Surrogate-model predictions

Within ML-r2SCAN+rVV10, scandium monoselenide (100)/NiMnSb(100) is found to have a work of separation of 1.85 J/m².

Within ML-r2SCAN+rVV10, Pd7Se4(010)/YRh2(100) is found to have a work of separation of 3.25 J/m².

Within ML-r2SCAN+rVV10, LaMg2(111)/Co2FeAl(111) is found to have a work of separation of 3.13 J/m².

zirconium tritelluride (001)/KSmS2(10-14) was studied in ML-r2SCAN+rVV10 (remark: this method failed a lab check: work of separation), where its work of separation equals 0.36 J/m².

Fm-3m Al(111) on I-42d SiO2(001) was studied in ML-r2SCAN+rVV10 (remark: this method failed a lab check: work of separation), where its work of separation equals 1.8 J/m².

praseodymium hexaboride (111)/rhombohedral molybdenum disulfide (0001) was studied in ML-r2SCAN+rVV10 (remark: this method failed a lab check: work of separation), where its work of separation equals 0.42 J/m².

Within ML-r2SCAN+rVV10, Fm-3m Au(110) on Fm-3m K2SnCl6(110) (remark: this method failed a lab check: work of separation) is found to have a work of separation of 0.34 J/m².

strontium chloride (110)/cubic cadmium sulfide (110) was studied in ML-r2SCAN+rVV10, where its work of separation equals 0.44 J/m².

Within ML-r2SCAN+rVV10, iridium(110)/potassium bismuthide (0001) (remark: this method failed a lab check: work of separation) is found to have a work of separation of 1.5 J/m².

hafnium trisulfide (001)/cesium bromide (110) was studied in ML-r2SCAN+rVV10, where its work of separation equals 0.28 J/m².

Fm-3m Pt(100) on I4/m Ba2CaWO6(110) was studied in ML-r2SCAN+rVV10 (remark: this method failed a lab check: work of separation), where its work of separation equals 1.61 J/m².

platinum ditelluride (0001)/lanthanum fluoride selenide (10-12) was studied in ML-r2SCAN+rVV10 (remark: this method failed a lab check: work of separation), where its work of separation equals 0.5 J/m².

Within ML-r2SCAN+rVV10, TiW(110) [bcc (110)]/gadolinium scandate (100) (remark: this method failed a lab check: work of separation) is found to have a work of separation of 2.59 J/m².

Pt2Si3(0001)/calcium carbonate (0001) was studied in ML-r2SCAN+rVV10 (remark: this method failed a lab check: work of separation), where its work of separation equals 0.84 J/m².

Within ML-r2SCAN+rVV10, Na2HgO2(110)/cubic copper(I) iodide (110) is found to have a work of separation of 0.33 J/m².

Within ML-r2SCAN+rVV10, TbZn(100)/Ti3AlC(111) is found to have a work of separation of 3.32 J/m².

Within ML-r2SCAN+rVV10, dihafnium sulfide (10-10)/diplatinum silicide (112) is found to have a work of separation of 2.82 J/m².

tantalum carbide (100)/nickel fluoride (110) was studied in ML-r2SCAN+rVV10 (remark: this method failed a lab check: work of separation), where its work of separation equals 1.39 J/m².

Fd-3m LaRu2(111) on Cmcm BaPdS2(110) was studied in ML-r2SCAN+rVV10 (remark: this method failed a lab check: work of separation), where its work of separation equals 1.75 J/m².

platinum diselenide (0001)/Ir2Si(100) was studied in ML-r2SCAN+rVV10, where its work of separation equals 1.76 J/m².

zinc selenide (110)/sodium fluoride (100) was studied in ML-r2SCAN+rVV10, where its work of separation equals 0.2 J/m².

Mo3Te4(11-20)/YGe(001) was studied in ML-r2SCAN+rVV10, where its work of separation equals 0.99 J/m².

YGa2(0001)/indium bismuthide (102) was studied in ML-r2SCAN+rVV10, where its work of separation equals 1.77 J/m².

Within ML-r2SCAN+rVV10, the lithium(110)/CuAl2-type ditantalum boride (101) interface (remark: this method has passed no lab check, and failed one on pairs that react) is found to have a work of separation of 2.31 J/m².

Within ML-r2SCAN+rVV10, rhombohedral alumina(0001)/RuGa2(001) is found to have a work of separation of 1.52 J/m².

Zr3Al3C5(0001)/ZrIr3(100) was studied in ML-r2SCAN+rVV10, where its work of separation equals 4.69 J/m².

barium telluride (100)/cubic zinc sulfide (110) was studied in ML-r2SCAN+rVV10, where its work of separation equals 0.37 J/m².

Ti(0001) on LaAlO3(11−20) (rhombohedral perovskite structure) was studied in ML-r2SCAN+rVV10 (remark: this method failed a lab check: a work of adhesion's change between two substrates), where its work of separation equals 2.5 J/m².

Within ML-r2SCAN+rVV10, cesium hexachlorostannate (100)/lanthanum stannate (100) is found to have a work of separation of 0.55 J/m².

P63/mmc Ta2AlC(0001) on P63/mmc SrIn2P2(0001) was studied in ML-r2SCAN+rVV10 (remark: this method failed a lab check: work of separation), where its work of separation equals 2.71 J/m².

PtSn2(110)/cadmium telluride (110) was studied in ML-r2SCAN+rVV10 (remark: this method failed a lab check: work of separation), where its work of separation equals 0.71 J/m².

copper(111)/VRh3(100) was studied in ML-r2SCAN+rVV10, where its work of separation equals 4.05 J/m².